AgF3Hg [R3c, no. 161]; ML-DFT-r2SCAN; hole mass 7 m_e
Al0.5Ga0.5Sb/Hg0.5Cd0.375Mg0.125S0.5625Te0.4375 on AlSb(001); ML-HSE06+SOC (remark: this method failed a lab check); hole barrier from the first layer into the second 0.7 eV
FMnPSr [P4/nmm, no. 129]; ML-DFT-HSE06; formation energy -2.2 eV/atom
LiPSeO [C2/m]; ML-r2SCAN+D4; shear modulus 15 GPa
a-Si18.7Hf14.7O66.7; ML-DFT-r2SCAN (remark: a learned potential made the glass); predicted gap with tail states 4.4 eV
Ga6MoO12 [R-3, no. 148]; ML-DFT-HSE06; predicted band gap 3.7 eV
S₀.₇₃Sb₀.₂Si₀.₀₇ glass; ML-DFT-HSE06 (remark: a learned potential made the glass); predicted gap without tail states 2.3 eV
Ba3O12SrZr4 [I4/mmm, no. 139]; ML-r2SCAN+rVV10; shear modulus 97 GPa
a-GaSiAsSe (atomic ratio Ga:Si:As:Se = 33:11:5:51); ML-DFT-HSE06 (remark: a learned potential made the glass); predicted gap without tail states 2.5 eV
amorphous Si47K44P6Na3 oxide; ML-DFT-r2SCAN (remark: a learned potential made the glass); static dielectric constant 6.2
Fm-3m YN(100) on Fm-3m Au(100); ML-r2SCAN+rVV10 (remark: this method failed a lab check); work of separation 1.5 J/m²
diamond(001) with a Ti4P3 overlayer; ML-r2SCAN with HSE06 band edges (remark: this method failed a lab check); electron barrier 3.9 eV
Imm2 Cu2SnTe3(101) on Fm-3m Cs2ZrCl6(110); ML-r2SCAN+rVV10 with HSE06 band edges (remark: this method failed a lab check); electron barrier 1.1 eV
indium phosphide (001) with a Mg2Cu overlayer; ML-r2SCAN with HSE06 band edges (remark: this method failed a lab check); electron barrier 0.1 eV
largely disordered BaLa on amorphous ZrO2 with 4.5 O/nm² between them; ML-DFT-r2SCAN (remark: a learned potential made the glass); unrelaxed work of separation 3.9 J/m²
a-Si–Al–O–N (24.9 at.% Si, 14.6 at.% Al, 38.1 at.% O and 22.4 at.% N); ML-DFT-HSE06 (remark: a learned potential made the glass); predicted gap with tail states 4.5 eV
germanium diarsenide (GeAs2) [Pmc21, no. 26], O_As; ML-r2SCAN with HSE06 band edges (remark: further charges may be stable); transition level above valence band (+1/0) 0.4 eV
a-Si25Hf4.7Ti3.7O66.7; an ML model of a learned potential; density 2.8 g/cm³
fcc gold, isolated Ag impurity; ML-DFT-r2SCAN; heat of solution from its element -0.2 eV
B5CRb [P31, no. 144]; ML-DFT-r2SCAN; mean linear thermal expansion at 300 K 6 ppm/K
S6SnTiW2 [P-6m2, no. 187]; ML-r2SCAN+rVV10; formation energy -1.0 eV/atom
tetragonal HgCdTe2(001) [zincblende (100)] with a zinc-blende zinc telluride (110) overlayer; ML-r2SCAN+rVV10 (remark: this method failed a lab check); work of separation 0.2 J/m²
Ba2O41P14Pb2Rb4 [P1, no. 1], calculated at 300 K; ML-DFT-r2SCAN; isotopically pure lattice thermal conductivity 0.6 W/(m K)
IrSiSe [P21/c], (100) surface; ML-DFT-r2SCAN; ionization energy 5.6 eV